Output of a DFT surrogate for possibly hypothetical materials (not simulated directly):

Calculations on copper zinc silicon sulfide (Cu2ZnSiS4) (space group Pmn2_1) (T = 300 K) with ML-r2SCAN yield a κ_L (isotopically pure) of 7.2 W m⁻¹ K⁻¹.

With ML-r2SCAN+rVV10, we obtain for 1L GaS in contact with Co (0001) a rigid work of separation of 0.85 J m-2.

With ML-r2SCAN, we obtain for PdSi2Zn5 (space group I4/mmm) a predicted band gap of 0.00 eV.

Calculations on FeAg10F13 (space group C2/m) with ML-HSE06 yield a predicted band gap of 1.78 eV.

With ML-r2SCAN, we obtain for a (10-10)-oriented surface of Cu3MgSi8 (space group R32) a vacuum work function of 4.49 eV.

With ML-r2SCAN+rVV10 with HSE06 band edges, we obtain for the Li3PO4 (010) (lithiophosphate type)–Ti (0001) interface a Schottky barrier to the conduction band of 2.95 eV.

Calculations on the (110) surface of Hf2ClRh (space group Fm-3m) with ML-r2SCAN yield a vacuum work function of 3.72 eV.

Calculations on IrTi on an a-HfSiO4 substrate with ML-r2SCAN (remark: a learned potential made the glass) yield an unrelaxed work of adhesion of 2.24 J m-2.

Calculations on tin selenide (SnSe) (space group Pnma) with ML-vdW-DF-cx yield a predicted band gap of 0.53 eV.

With ML-r2SCAN+rVV10, we obtain for a-S0.42Ge0.28As0.16Sb0.14 (remark: a learned potential made the glass) a ΔE_form of -0.11 eV per atom.

Calculations on SrCaZn(PO4)2 (space group C2/c) (T = 300 K) with ML-r2SCAN+U yield a κ_L (isotopically pure) of 1.50 W m⁻¹ K⁻¹.

Calculations on YTi3AlC2 (space group R-3m) with ML-r2SCAN+rVV10 yield a predicted band gap of 0.00 eV.

Calculations on La6Zn12In3Co4Pd15 (space group P-4m2) with ML-r2SCAN yield a shear elastic modulus of 27.7 GPa.

Calculations on 1L ZrS3 in contact with Cd (0001) with ML-r2SCAN+rVV10 with HSE06 band edges (remark: this method failed a lab check) yield a Schottky barrier to the conduction band of 0.03 eV.

Calculations on a (112)-oriented surface of SrAuCuAl2 (space group P4/nmm) with ML-r2SCAN yield an adsorption energy E_ads of F at the r2SCAN level of -2.37 eV.

With ML-HSE06, we obtain for a (0001)-oriented surface of zinc thiogallate (ZnGa2S4) (space group P-3m1) (from the bulk band edges) an ionization potential (IP) of 5.31 eV.

Calculations on a pair of Pd_Rh and Rh_Pd antisite defects in RhPd2 (space group Immm) (charge: 0) with ML-r2SCAN yield a close anti-site pair energy of 0.02 eV.

With ML-r2SCAN, we obtain for a (100)-oriented surface of C16H16Br2O4S2 (space group C2/c) an ionization potential (IP) of 5.13 eV.

With ML-r2SCAN, we obtain for SrMn6Ge6 (space group Cmmm) a mean linear CTE at 300 K of 17.8 ppm/°C.

With ML-r2SCAN+rVV10, we obtain for a (0001)-oriented surface of Tm2OF4 (space group R-3m) (remark: 4f levels left out) an ionization potential (IP) of 7.66 eV.

Calculations on PuV2O7 (space group Pa-3) with ML-r2SCAN+U+rVV10 yield an ε(0) of 10.8.

Calculations on 1L BiOI in contact with Hf (10-10) with ML-r2SCAN+rVV10 yield a rigid work of separation of 1.11 J m-2.

With ML-HSE06, we obtain for the F_{O} defect in δ-strontium metasilicate (remark: further charges may be stable) a (0/+1) thermodynamic transition level above the valence band edge of 5.02 eV.

Calculations on Fe(TeO3)Br (space group P2_1) with ML-r2SCAN+U yield a valence-band hole effective mass of 4.3 m_e.

With ML-r2SCAN+rVV10 with HSE06 band edges, we obtain for cubic KMgF3 (100) grown on hexagonal MoTe2 (0001), coincidence cell 2 a valence-band offset (KMgF3 minus MoTe2) of -4.07 eV.

With ML-HSE06, we obtain for barium monofluorophosphate (BaPO3F) (space group P2_1/c) an electronic part of the relative permittivity (ε_el) of 2.52.

Calculations on the GdSi2/CdTe (001) interface with ML-r2SCAN yield an interface energy per unit area of -0.46 J m-2.

With ML-r2SCAN, we obtain for Ca2IrPt3Ga4 (space group P-4m2) a bulk modulus B of 122 GPa.

Calculations on the (110) surface of Mo3CoPtN (space group P213) with an ML model of the study of adsorption in HSE06+D4 (starting from r2SCAN's structures) yield a CO adsorption energy (HSE06+D4) of -2.40 eV.

With ML-r2SCAN, we obtain for amorphous Ni70Si15P10Ta5 (remark: a learned potential made the glass; the modulus is about 15% above a fully relaxed glass's) a modulus of elasticity of 133 GPa.

With ML-r2SCAN, we obtain for (Gd,La)O_x-inserted amorphous SiO2/HfO2 (inserted cations: 50% Gd, 50% La) (remark: a learned potential made the glass; this method failed a lab check; the HfO2 is largely crystalline) a threshold-voltage change (ΔV_TH) of -0.561 V.

Calculations on K2Cr3As2O8(CO3) (space group P-42m) (T = 300 K) with ML-r2SCAN+U yield a κ_L (isotopically pure) of 1.54 W m⁻¹ K⁻¹.